Approximate values from a learned model for possibly hypothetical materials:

- interface between TaCr₂ and GaN(101̄0): ML-DFT (r2SCAN) interfacial energy σ 1.55 J/m2
- V3Ge on AlN(0001): ML-DFT (r2SCAN) interfacial energy σ 2.39 J/m2
- interface between Nb₃Ga and O-terminated diamond(100): ML-DFT (r2SCAN) interfacial energy σ -4.18 J/m2
- interface between LaRh₂ and 4H-SiC(0001̄): ML-DFT (r2SCAN) interfacial energy σ 0.83 J/m2
- interface between ScB₂ and InGaAs₂(001): ML-DFT (r2SCAN) interfacial energy σ 0.85 J/m2
- interface between ScRh and Si(110), with In segregated at the interface: ML-DFT (r2SCAN) interfacial energy σ 0.47 J/m2
- interface between K and 3C-SiC(100): ML-DFT (r2SCAN) interfacial energy σ 1.87 J/m2
- interface between ZrB₁₂ and InP(100): ML-DFT (r2SCAN) interfacial energy σ 1.33 J/m2
- MoNi4 on GaN(000-1): ML-DFT (r2SCAN) interfacial energy σ 2.14 J/m2
- interface between WB and c-BN(001): ML-DFT (r2SCAN) interfacial energy σ 4.79 J/m2
- interface between ZrNi₂Ga and AlSb(001): ML-DFT (r2SCAN) interfacial energy σ 0.43 J/m2
- interface between Pd₅B₂ and AlGaN₂(0001): ML-DFT (r2SCAN) interfacial energy σ 1.38 J/m2
- interface between Nb₂AlC and AlN(101̄0): ML-DFT (r2SCAN) interfacial energy σ 1.85 J/m2
- Ti5Sn3 on InAs(001): ML-DFT (r2SCAN) interfacial energy σ -0.14 J/m2
- interface between TiPdGe and BeTe(110): ML-DFT (r2SCAN) interfacial energy σ 0.92 J/m2
- interface between Ni₂In₃ and diamond(100): ML-DFT (r2SCAN) interfacial energy σ 4.54 J/m2
- interface between Tb and ZnO(0001): ML-DFT (r2SCAN) interfacial energy σ -7.10 J/m2
- interface between VPt₃ and β-Ga₂O₃(100): ML-DFT (r2SCAN) interfacial energy σ 1.74 J/m2
- interface between NbH₂ and GaAs(110): ML-DFT (r2SCAN) interfacial energy σ 1.10 J/m2
- interface between Zr₂Ga and GaN(101̄0): ML-DFT (r2SCAN) interfacial energy σ -0.44 J/m2
- interface between Pd₂Ge and In₂AsP(001): ML-DFT (r2SCAN) interfacial energy σ 0.75 J/m2
- interface between WN and InGaP₂(110): ML-DFT (r2SCAN) interfacial energy σ -0.97 J/m2
- interface between Na and AlGaSb₂(001): ML-DFT (r2SCAN) interfacial energy σ -1.07 J/m2
- interface between AuSn and InAlP₂(110): ML-DFT (r2SCAN) interfacial energy σ 0.64 J/m2
- interface between AuSn and GaAs(100): ML-DFT (r2SCAN) interfacial energy σ 0.70 J/m2
- interface between BaSi₆ and AlGaN₂(0001̄): ML-DFT (r2SCAN) interfacial energy σ 0.40 J/m2
- interface between ZrW₂ and GaN(0001̄): ML-DFT (r2SCAN) interfacial energy σ -0.77 J/m2
- interface between V₃Pt and AlN(0001̄): ML-DFT (r2SCAN) interfacial energy σ 2.45 J/m2
- interface between LaIr₅ and Si(111), with Hf segregated at the interface: ML-DFT (r2SCAN) interfacial energy σ -1.84 J/m2
- Hf2Si on AlN(0001): ML-DFT (r2SCAN) interfacial energy σ 2.02 J/m2
- ZrPd3 on 6H-SiC(000-1): ML-DFT (r2SCAN) interfacial energy σ 1.54 J/m2
- interface between PtGe and N-terminated diamond(110): ML-DFT (r2SCAN) interfacial energy σ 5.07 J/m2